Calculated results with some random noise added

compound & space group & case & theory & remark & result \\
\hline
4H-carborundum & P63mc & F_C–As_Si center & approximate HSE06 & - & binding energy Eb for (As_Si–F_C)^{1+} from As_Si^{1+} + F_C^{0} (positive = bound) 2.17 eV \\
rhombohedral lithium metatantalate & R3c & diffusion of interstitial Cl, q=+1 & approximate HSE06 & - & E_mig for 3D diffusion 0.77 eV \\
rutile titania & P42/mnm & diffusion of interstitial La, q=+3 & approximate r2SCAN & The r2SCAN search in the smaller supercell gave a path whose top lies 0.3 eV above this path's highest saddle in that same cell; r2SCAN's barrier changed by -0.38 eV from the smaller supercell to the larger, so it may not be converged in the cell's size; In r2SCAN a form with the displaced host atom further from the guest, or the host further rearranged, lies up to 0.7 eV below the lowest compact form & E_mig for 3D diffusion 1.65 eV \\
monoclinic zirconium oxide & P21/c & H_i–Nb_Zr center & approximate HSE06 & - & (1+/2+) double donor level above the valence band 3.7 eV \\